Surrogate-model predictions

crystal; space group; system; functional; remark; result
wurtzite gallium nitride; -; interstitial Zn (Znᵢ) diffusion, net charge 0; ML-r²SCAN; -; migration barrier 0.64 eV
fcc gold; -; O–vacancy pair moving on the Au sublattice; ML-estimated r²SCAN; -; migration barrier 0.3 eV
rutile SnO2; P42/mnm; N on O's site next to Si on O's site; estimated HSE; shallow levels aren't counted; transition level (5+/3+) below Ec 1.59 eV
C; Fd-3m; Lu migration by the vacancy mechanism, diamond-cubic, on C's site, paired with a vacancy of C, charge -1; surrogate r²SCAN; -; migration barrier 9.47 eV